Estimates from a network trained on simulations for materials that may not exist:

Calculations on Ga$_{0.5}$Hf$_{0.5}$O$_{1.5}$N$_{0.17}$ deposited on GaN with ML-r²SCAN with hybrid band edges (remark: a learned potential made the glass; this method failed a lab check) yield a conduction band discontinuity (Ga$_{0.5}$Hf$_{0.5}$O$_{1.5}$N$_{0.17}$ minus GaN) of 1.3 eV. Calculations on amorphous Zr0.6Ni0.4O1.6 on GaN with ML-r²SCAN with hybrid band edges (remark: a learned potential made the glass; this method failed a lab check) yield a conduction band discontinuity (Zr$_{0.6}$Ni$_{0.4}$O$_{1.6}$ minus GaN) of 1.3 eV. Calculations on Al$_{0.8}$La$_{0.2}$O$_{1.5}$ deposited on single-layer MoS$_2$ with ML-r²SCAN with hybrid band edges (remark: a learned potential made the glass; this method failed a lab check) yield a conduction band discontinuity (Al$_{0.8}$La$_{0.2}$O$_{1.5}$ minus MoS$_2$) of 2.8 eV. With ML-r²SCAN with hybrid band edges, we obtain for amorphous Ti0.9Ca0.1O1.9 on GaN (remark: a learned potential made the glass; this method failed a lab check) a conduction band discontinuity (Ti$_{0.9}$Ca$_{0.1}$O$_{1.9}$ minus GaN) of 0.7 eV. With ML-r²SCAN with hybrid band edges, we obtain for amorphous Ti0.6Sc0.4O1.8 on GaN (remark: a learned potential made the glass; this method failed a lab check) a conduction band discontinuity (Ti$_{0.6}$Sc$_{0.4}$O$_{1.8}$ minus GaN) of 0.9 eV. Calculations on Ho$_{0.7}$Hf$_{0.3}$O$_{1.65}$ deposited on single-layer MoS$_2$ with ML-r²SCAN with hybrid band edges (remark: a learned potential made the glass; this method failed a lab check; 4f levels left out) yield a conduction band discontinuity (Ho$_{0.7}$Hf$_{0.3}$O$_{1.65}$ minus MoS$_2$) of 3.3 eV. With ML-r²SCAN with hybrid band edges, we obtain for Ge$_{0.2}$Hf$_{0.8}$O$_2$ deposited on 4H-SiC (remark: a learned potential made the glass; this method failed a lab check) a conduction band discontinuity (Hf$_{0.8}$Ge$_{0.2}$O$_2$ minus 4H-SiC) of 0.9 eV. With ML-r²SCAN with hybrid band edges, we obtain for Al$_{0.5}$Y$_{0.5}$O$_{0.33}$N$_{0.78}$ deposited on GaN (remark: a learned potential made the glass; this method failed a lab check) a conduction band discontinuity (Al$_{0.5}$Y$_{0.5}$O$_{0.33}$N$_{0.78}$ minus GaN) of 0.8 eV. With ML-r²SCAN with hybrid band edges, we obtain for Ba$_{0.8}$Fe$_{0.2}$O$_{0.8}$N$_{0.2}$ deposited on Ge (remark: a learned potential made the glass; this method failed a lab check) a conduction band discontinuity (Ba$_{0.8}$Fe$_{0.2}$O$_{0.8}$N$_{0.2}$ minus Ge) of 1.4 eV. With ML-r²SCAN with hybrid band edges, we obtain for amorphous B0.5Si0.5Se0.39N0.91 on GaN (remark: a learned potential made the glass; this method failed a lab check) a conduction band discontinuity (B$_{0.5}$Si$_{0.5}$Se$_{0.39}$N$_{0.91}$ minus GaN) of 2.6 eV. With ML-r²SCAN with hybrid band edges, we obtain for Si$_{0.6}$Sc$_{0.4}$Te$_{1.8}$ deposited on Si$_3$Ge (remark: a learned potential made the glass; this method failed a lab check) a conduction band discontinuity (Si$_{0.6}$Sc$_{0.4}$Te$_{1.8}$ minus Si$_3$Ge) of 1.2 eV. Calculations on amorphous Ba0.8Ti0.2O1.2 on GaN with ML-r²SCAN with hybrid band edges (remark: a learned potential made the glass; this method failed a lab check) yield a conduction band discontinuity (Ba$_{0.8}$Ti$_{0.2}$O$_{1.2}$ minus GaN) of 1.2 eV. Calculations on Zr$_{0.6}$Sc$_{0.4}$O$_{1.54}$N$_{0.17}$ deposited on GaN with ML-r²SCAN with hybrid band edges (remark: a learned potential made the glass; this method failed a lab check) yield a conduction band discontinuity (Zr$_{0.6}$Sc$_{0.4}$O$_{1.54}$N$_{0.17}$ minus GaN) of 1.2 eV. Calculations on amorphous Y0.7Mg0.3O0.98N0.25 on GaN with ML-r²SCAN with hybrid band edges (remark: a learned potential made the glass; this method failed a lab check) yield a conduction band discontinuity (Y$_{0.7}$Mg$_{0.3}$O$_{0.98}$N$_{0.25}$ minus GaN) of 0.9 eV. Calculations on Ba$_{0.7}$Hf$_{0.3}$O$_{0.95}$N$_{0.24}$ deposited on GaN with ML-r²SCAN with hybrid band edges (remark: a learned potential made the glass; this method failed a lab check) yield a conduction band discontinuity (Ba$_{0.7}$Hf$_{0.3}$O$_{0.95}$N$_{0.24}$ minus GaN) of 0.8 eV. With ML-r²SCAN with hybrid band edges, we obtain for amorphous Nd2O3 on monolayer MoS2 (remark: a learned potential made the glass; this method failed a lab check; 4f levels left out) a conduction band discontinuity (Nd$_2$O$_3$ minus MoS$_2$) of 3.4 eV.